According to ML-HSEsol, K₁₆BeCd₇Cl₃₂ (C2/m) has an estimated band gap of 5.08 eV.
At the ML-HSE06 level, IrInNa₆O₆ (P2/m) shows an estimated band gap of 2.07 eV.
According to ML-HSE06, Ti₂Sm₄GeTe₈S₄ (R3c) (remark: 4f levels left out) has an estimated band gap of 0.47 eV.
At the ML-HSE06 level, SrCd2CuF8 (P-1) shows an estimated band gap of 5.02 eV.
At the ML-HSE06 level, BaSbO₂Br (Cmcm) shows an estimated band gap of 3.90 eV.
According to ML-HSE06, Zn9Ni2Te8PtS4 (P1) has an estimated band gap of 0.63 eV.
At the ML-DD-RSH-CAM with spin-orbit coupling level, AlYBeGeO₆ (Pc) shows an estimated band gap of 8.03 eV.
According to ML-HSE06, Ag₂Ga₃Cd₅PS₉ (Pmc2₁) has an estimated band gap of 1.84 eV.
According to ML-G0W0 with spin-orbit coupling, double perovskite NbGaCa₂O₆ has an estimated band gap of 5.75 eV.
At the ML-HSE06 level, In₆Ba₁₁P₁₃ (I4₁/acd) shows an estimated band gap of 0.09 eV.
At the ML-HSE06 level, CsSc(HPO4)2 (Cc) shows an estimated band gap of 6.95 eV.
According to ML-HSE06, CH₆F₆N₃P (R3̄m) has an estimated band gap of 7.30 eV.
According to ML-G0W0 with spin-orbit coupling, Ag2MgO4 (I41/a) has an estimated band gap of 2.16 eV.
According to ML-G0W0 with spin-orbit coupling, In₂MgGeP₄ (I4̄) has an estimated band gap of 2.00 eV.
At the ML-HSE06 level, SrB₂N₂F₂ (P3̄) shows an estimated band gap of 5.83 eV.
At the ML-DD-r2SCANH with spin-orbit coupling level, Ag₃SbO₃ (R3c) shows an estimated band gap of 2.34 eV.
According to ML-DD-r2SCANH with spin-orbit coupling, PuMg₂Ca₂N₄ (C2/m) has an estimated band gap of 1.67 eV.
At the ML-HSE06 level, Gd₆GeTe₅ (P3̄m1) shows an estimated band gap of 0.00 eV.
According to ML-HSE06, SnZrTe₃ (Amm2) has an estimated band gap of 0.00 eV.
According to ML-HSE06, TlNaRbCsF₆ (F4̄3m) has an estimated band gap of 5.68 eV.
According to ML-HSE06, Sn₂V₂Ti₇C₇N (P3m1) has an estimated band gap of 0.00 eV.
According to ML-DD-RSH-CAM with spin-orbit coupling, NpPdCaO₆ (Imma) has an estimated band gap of 2.94 eV.
At the ML-HSE06 level, Mn₂Hf₂Li₂K₄P₅ (P3̄m1) shows an estimated band gap of 0.00 eV.
According to ML-HSE06, Hf₄Sr₄O₁₁ (P1) has an estimated band gap of 1.37 eV.